Output of a DFT surrogate for possibly hypothetical materials

We ran ML-r2SCAN meta-GGA on Ag3 Cr1 Sc4 (P4/mmm, No. 123) and found that its unscreened plasma frequency is 4.00 eV. When Mg1 Nb1 (Pmma, No. 51) is calculated with ML-PBEsol, from the Fermi surface, the average plasma frequency is 4.07 eV. We ran ML-r2SCAN meta-GGA on Ag7 Al28 Au1 Si29 (P-3m1, No. 164) and found that its unscreened plasma frequency is 2.49 eV. When B2 Hf1 Ru1 (Pnma, No. 62) is calculated with ML-r2SCAN meta-GGA, the unscreened plasma frequency is 2.27 eV. We ran ML-r2SCAN meta-GGA on Ga2 In1 Pd8 (C2/m, No. 12) and found that its unscreened plasma frequency is 4.98 eV. We ran ML-r2SCAN meta-GGA on Hf3 In2 (P4_2/mnm, No. 136) and found that its unscreened plasma frequency is 2.38 eV. We ran ML-r2SCAN meta-GGA on C6 Sc3 Si12 Ti7 (P1, No. 1) and found that its unscreened plasma frequency is 2.55 eV. We ran ML-r²SCAN+rVV10, from the Fermi surface on Ca4AuGe3 (Pmm2) and found that its average plasma frequency is 2.79 eV. When Co4 Lu2 Ru5 Si3 (P-3m1, No. 164) is calculated with ML-r2SCAN meta-GGA, the unscreened plasma frequency is 2.89 eV. When Cu2 La2 Zn15 (R-3m, No. 166) is calculated with ML-r2SCAN meta-GGA, the unscreened plasma frequency is 3.86 eV. We ran ML-r2SCAN meta-GGA on Al1 La1 Pt4 Sc2 (R-3m, No. 166) and found that its unscreened plasma frequency is 3.40 eV. When Ag1 Ir2 Mg4 (R-3m, No. 166) is calculated with ML-r2SCAN meta-GGA, the unscreened plasma frequency is 4.53 eV. When Ge2 S2 Sb1 (P2_1/m, No. 11) is calculated with ML-r2SCAN meta-GGA, the unscreened plasma frequency is 2.68 eV. When Mo1 N16 Sc15 (Im-3m, No. 229) is calculated with ML-r2SCAN meta-GGA, the unscreened plasma frequency is 1.75 eV. We ran ML-r2SCAN meta-GGA on Al2 Ga3 Nb1 (P4/mmm, No. 123) and found that its unscreened plasma frequency is 5.76 eV. When C2 Cr1 Ga2 W3 (P3m1, No. 156) is calculated with ML-r2SCAN meta-GGA, the unscreened plasma frequency is 4.06 eV. We ran ML-r2SCAN meta-GGA on SrLa6In4Ir (Immm) and found that its unscreened plasma frequency is 2.01 eV. When Ir1 Re3 W4 (Im-3m, No. 229) is calculated with ML-r2SCAN meta-GGA, the unscreened plasma frequency is 5.95 eV. We ran ML-r2SCAN meta-GGA on Te2 Ti6 Zn1 (P-62m, No. 189) and found that its unscreened plasma frequency is 1.60 eV. When Ni12 V1 Zn3 (P4/mmm, No. 123) is calculated with ML-r2SCAN meta-GGA, the unscreened plasma frequency is 3.03 eV. We ran ML-r2SCAN meta-GGA on Fe12 Zn1 (I4/mmm, No. 139) and found that its unscreened plasma frequency is 4.70 eV. We ran ML-r2SCAN meta-GGA on Se2 Sn5 Te2 Y3 (P2_12_12_1, No. 19) and found that its unscreened plasma frequency is 3.36 eV. We ran ML-r2SCAN meta-GGA on Ir2 Ta1 V1 (P4/mmm, No. 123) and found that its unscreened plasma frequency is 5.28 eV. We ran ML-r2SCAN meta-GGA on Ho1 Ir1 Nb3 Si2 Ti1 (Cmcm, No. 63) and found that its unscreened plasma frequency is 2.96 eV. We ran ML-r2SCAN meta-GGA on Fe1 Mg3 Rh4 (Pmmm, No. 47) and found that its unscreened plasma frequency is 4.78 eV. When ordered Ba0.5Ca0.5Bi (P2_1/m, No. 11) is calculated with ML-r²SCAN+rVV10, the unscreened plasma frequency is 1.88 eV. We ran ML-r2SCAN meta-GGA on Al2 Au1 Na2 P1 (Cm, No. 8) and found that its unscreened plasma frequency is 2.88 eV. When As2 Ca1 Pd2 (I4/mmm, No. 139) is calculated with ML-r2SCAN meta-GGA, the unscreened plasma frequency is 4.90 eV. We ran ML-r2SCAN meta-GGA on O1 Sc1 Y2 Zn1 (P4/mmm, No. 123) and found that its unscreened plasma frequency is 3.05 eV. We ran ML-r2SCAN meta-GGA on Ba3 Ca2 Cu1 Ge16 (Pmma, No. 51) and found that its unscreened plasma frequency is 3.70 eV. When Ir1 Ni1 Sn4 (P4/mmm, No. 123) is calculated with ML-r2SCAN meta-GGA, the unscreened plasma frequency is 5.24 eV. We ran ML-r2SCAN meta-GGA on Hf1 Rh4 Si2 (Pnma, No. 62) and found that its unscreened plasma frequency is 1.93 eV.